Rough figures, taken from calculations and perturbed at random.

Density functional theory with approximate r2SCAN+rVV10 puts the work of separation for the PtSn$_{2}$(111)/rhombohedral InSe(0001) interface (remark: this method failed a lab check: work of separation) at 0.3 J/m².
Turning to a crystalline Ta$_{3}$HfC$_{4}$/a-ZrO$_{2}$ gate stack, with 4.5 interfacial O atoms per nm² (remark: a learned potential made the glass), the approximate DFT (r2SCAN) unrelaxed work of separation amounts to 3.6 J/m².
For a crystalline HfN/a-ZrO$_{2}$ gate stack, with 7 interfacial O atoms per nm² (remark: a learned potential made the glass), approximate DFT (r2SCAN) gives the unrelaxed work of separation as about 6.56 J/m².
If you need the migration barrier (along [0 0 1]) for interstitial Ni diffusion in polar orthorhombic HfO$_{2}$ (doubly positive, unpaired electrons: 2), approximate hybrid DFT (HSE06) gives 2.29 eV.
We report the approximate hybrid DFT (HSE06) metastable transition level below conduction band (-3/-4) for an O$_{\mathrm{i}}$-O$_{\mathrm{i}}$ pair in A-type La$_{2}$O$_{3}$ as about 3.7 eV.
The entry for Al on C's site next to Al on C's site in C (Fd-3m) records the approximate DFT (r2SCAN) transition level above valence band (-1/-2) as about 3.98 eV.
Property: top of the highest hop in which the guest moves; system: migration of the In$_{\mathrm{Zn}}$–Va$_{\mathrm{Zn}}$ pair in zinc-blende ZnSe (singly negative); approximate hybrid DFT (HSE06) value: 0.4 eV.
Checked the approximate DFT (r2SCAN) binding energy (positive if they attract) (F_O(+1) + v_Mg(-2) → F_O–v_Mg(-1)) for a Va$_{\mathrm{Mg}}$-F$_{\mathrm{O}}$ pair in periclase (MgO) and got 1.47 eV.
The approximate hybrid DFT (HSE06) number for the transition level above valence band (0/-1) of a Sn$_{\mathrm{Ga}}$-Li$_{\mathrm{Ga}}$ pair in wurtzite GaN (P6$_{3}$mc, #186) is 0.8 eV.
Going by approximate DFT (r2SCAN), the lowest energy found relative to the nearest pair (charge +2, 4.44 Å apart) for a F$_{\mathrm{S}}$-F$_{\mathrm{S}}$ pair in 2H-MoS$_{2}$ (P6$_{3}$/mmc, #194) (remark: F_S–F_S(+2) has its parts in two layers) should be about 0.36 eV.
The approximate DFT (r2SCAN) unrelaxed work of separation for a crystalline Zr$_{3}$HfN$_{4}$/a-ZrO$_{2}$ gate stack, with 7 interfacial O atoms per nm² (remark: a learned potential made the glass) is about 5.0 J/m².
